Estimated by a model fitted to DFT

ML-estimated r²SCAN+rVV10 gives Fm-3m CoSi2(110) on Pm-3m Ba3SnO(100) a work of separation of 2 J/m².

ML-estimated r²SCAN+rVV10 predicts that orthorhombic CoB(001) on a monoclinic As₂Te₃(100) substrate (remark: this method failed a lab check: work of separation) has a work of separation of 1.75 J/m².

ML-estimated r²SCAN+rVV10 predicts that C15 YRh₂(100) on a L12 VIr₃(100) substrate has a work of separation of 5.11 J/m².

ML-estimated r²SCAN+rVV10 gives P63/mmc Hf2S(0001) on P4/mmm MnIr(112) a work of separation of 4.34 J/m².

ML-estimated r²SCAN+rVV10 gives 1T-PdTe₂(0001) on an orthorhombic W₂C(101) substrate a work of separation of 2.66 J/m².

ML-estimated r²SCAN+rVV10 predicts that Pm-3m LuPd(110) on P-62m TaN(11-20) has a work of separation of 2.89 J/m².

ML-estimated r²SCAN+rVV10 gives hexagonal Ta₅N₆(0001) on an orthorhombic Ge₂ON₂(010) substrate (remark: this method failed a lab check: work of separation) a work of separation of 3.29 J/m².

ML-estimated r²SCAN+rVV10 predicts that tetragonal Sr₂Nb₅O₉(001) on a cubic CoAl₂O₄(100) substrate (remark: this method failed a lab check: work of separation) has a work of separation of 2.54 J/m².

ML-estimated r²SCAN+rVV10 gives bcc Li(100) on a rhombohedral Al₂O₃(01-12) substrate (remark: this method failed a lab check: work of separation) a work of separation of 1.31 J/m².

ML-estimated r²SCAN+rVV10 gives hexagonal Ti(10-11) on a TiSi₂(021) (Cmcm) substrate a work of separation of 4.11 J/m².

ML-estimated r²SCAN+rVV10 gives I4/mmm WSi2(001) on P-3m1 Ni2In3(0001) a work of separation of 2.09 J/m².

ML-estimated r²SCAN+rVV10 predicts that hexagonal Ti(0001) on a cubic Nb₃Sn(110) substrate has a work of separation of 4.55 J/m².

ML-estimated r²SCAN+rVV10 gives cubic ScSb(100) on a cubic MgAu(110) substrate a work of separation of 1.19 J/m².

ML-estimated r²SCAN+rVV10 predicts that body-centered tetragonal In(101) on a L10 MnPt(110) substrate has a work of separation of 2.37 J/m².

ML-estimated r²SCAN+rVV10 gives tetragonal CrO₂(101) on a loellingite FeAs₂(010) substrate (remark: this method failed a lab check: work of separation) a work of separation of 1.27 J/m².

ML-estimated r²SCAN+rVV10 gives hexagonal Be(0001) on a tetragonal Ti₅Se₄(100) substrate a work of separation of 0.8 J/m².

ML-estimated r²SCAN+rVV10 predicts that CsCl-type TbZn(100) on a hexagonal Co(10-11) substrate has a work of separation of 3.73 J/m².

ML-estimated r²SCAN+rVV10 gives P63/mmc Sr(0001) on Fm-3m Ar(100) (remark: this method failed a lab check: work of separation) a work of separation of 0.1 J/m².

ML-estimated r²SCAN+rVV10 predicts that hexagonal Ta₅N₆(0001) on an orthorhombic PbCl₂(001) substrate (remark: this method failed a lab check: work of separation) has a work of separation of 1.64 J/m².

ML-estimated r²SCAN+rVV10 predicts that orthorhombic Sr₂Nb₂O₇(010) on a tetragonal BaTiO₃(100) substrate has a work of separation of 1.37 J/m².

ML-estimated r²SCAN+rVV10 gives bcc V(110) on a B₂₇-TiB(101) substrate a work of separation of 5.17 J/m².

ML-estimated r²SCAN+rVV10 gives orthorhombic RuB₂(001) on a body-centered tetragonal In(001) substrate a work of separation of 2.63 J/m².

ML-estimated r²SCAN+rVV10 gives Pb(001)/CdF₂(110) (remark: this method failed a lab check: a work of adhesion's change between two substrates) a work of separation of 0.65 J/m².

ML-estimated r²SCAN+rVV10 gives P6/mmm CoSn(0001) on P6322 Ni3N(0001) a work of separation of 4.45 J/m².

ML-estimated r²SCAN+rVV10 gives AgMg(110)/HfSi₂(101) (remark: this method has passed no lab check, and failed one on pairs that react) a work of separation of 2.02 J/m².

ML-estimated r²SCAN+rVV10 gives tetragonal MoSi₂(101) on a cubic NaF(100) substrate (remark: this method failed a lab check: work of separation) a work of separation of 0.48 J/m².

ML-estimated r²SCAN+rVV10 gives α-W(111) on a cubic HfC(100) substrate a work of separation of 3.11 J/m².

ML-estimated r²SCAN+rVV10 predicts that fcc Pd(111) on a hexagonal NiAs(10-11) substrate has a work of separation of 3.18 J/m².

ML-estimated r²SCAN+rVV10 gives Mg(0001) on Si-ended La2SiO5(010) (X1 oxyorthosilicate structure) (remark: this method failed a lab check: a work of adhesion's change between two substrates) a work of separation of 0.73 J/m².

ML-estimated r²SCAN+rVV10 gives Fm-3m Al(100) on I41/a BaMoO4(001) (remark: this method failed a lab check: work of separation) a work of separation of 0.71 J/m².

ML-estimated r²SCAN+rVV10 gives P4/mmm TiAl(110) on R-3m Pt3Te4(0001) a work of separation of 1.49 J/m².

ML-estimated r²SCAN+rVV10 gives antifluorite Rh₂P(111) on a cubic Fe(100) substrate a work of separation of 3.18 J/m².